Estimates for ideal, clean interfaces

surrogate r2SCAN+rVV10 run on film of Hf5Al3N(10-10) on FeCo(110) finished: work of interfacial separation = 4.33 J m-2
surrogate r2SCAN+rVV10 run on film of Sr2Ta2O7(010) on Nb2Se9(001) finished: work of interfacial separation = 0.18 J m-2
surrogate r2SCAN+rVV10 run on film of YGe(111) on trigonal Pr2O3(0001) (remark: this method failed a lab check: work of separation) finished: work of interfacial separation = 1.32 J m-2
surrogate r2SCAN+rVV10 run on film of HfTe2(0001) on BeTe(111)A (remark: this method failed a lab check: work of separation) finished: work of interfacial separation = 0.45 J m-2
surrogate r2SCAN+rVV10 run on film of Pd(111) on MgGeN2(100) (remark: this method failed a lab check: work of separation) finished: work of interfacial separation = 2.44 J m-2
surrogate r2SCAN+rVV10 run on Cmcm HfSi2(010) on P-31c Ti3O(10-11) finished: work of interfacial separation = 4.42 J m-2
surrogate r2SCAN+rVV10 run on film of Bi2GeO5(110) on Bi2S3(100) finished: work of interfacial separation = 0.54 J m-2
surrogate r2SCAN+rVV10 run on film of Fe3Al2Si4(001) on Nb4N5(100) finished: work of interfacial separation = 2.66 J m-2
surrogate r2SCAN+rVV10 run on P-6m2 WN(0001) on Pmmn Cu3Al(021) finished: work of interfacial separation = 4.7 J m-2
surrogate r2SCAN+rVV10 run on film of Cr5B3(001) on ZrRh3(100) finished: work of interfacial separation = 6.01 J m-2
surrogate r2SCAN+rVV10 run on film of TaRu(101) on Sr2GeSe4(010) (remark: this method failed a lab check: work of separation) finished: work of interfacial separation = 1.62 J m-2
surrogate r2SCAN+rVV10 run on Pm-3m TiIr3(111) on Pnnm NiSb2(101) finished: work of interfacial separation = 2.65 J m-2
surrogate r2SCAN+rVV10 run on film of Ni3Ge(110) on V2AlC(0001) finished: work of interfacial separation = 5.29 J m-2
surrogate r2SCAN+rVV10 run on film of Y4C5(010) on TaB(001) finished: work of interfacial separation = 3.64 J m-2
surrogate r2SCAN+rVV10 run on film of Rh2P(110) on LuMg(100) finished: work of interfacial separation = 3.99 J m-2
surrogate r2SCAN+rVV10 run on film of Ti3AlC(100) on CuAl(001) finished: work of interfacial separation = 3.74 J m-2
surrogate r2SCAN+rVV10 run on film of NbC(100) on ZrGe2(010) finished: work of interfacial separation = 2.04 J m-2
surrogate r2SCAN+rVV10 run on film of YPt3(110) on Cs2TeCl6(110) (remark: this method failed a lab check: work of separation) finished: work of interfacial separation = 1.3 J m-2
surrogate r2SCAN+rVV10 run on Im-3m Nb(100) on Fm-3m ScS(100) finished: work of interfacial separation = 2.16 J m-2
surrogate r2SCAN+rVV10 run on Im-3m Cr(111) on P63/mmc BN(0001) (remark: this method failed a lab check: work of separation) finished: work of interfacial separation = 0.14 J m-2
surrogate r2SCAN+rVV10 run on film of Pd(110) on TaSi2(10-11) finished: work of interfacial separation = 4.6 J m-2
surrogate r2SCAN+rVV10 run on film of ScRh3(110) on V3S(110) finished: work of interfacial separation = 4.04 J m-2
surrogate r2SCAN+rVV10 run on film of CuS(0001) on Ir2Si(100) finished: work of interfacial separation = 2.51 J m-2
surrogate r2SCAN+rVV10 run on film of SrAg5(0001) on Ba3P2O8(0001) (remark: this method failed a lab check: work of separation) finished: work of interfacial separation = 0.65 J m-2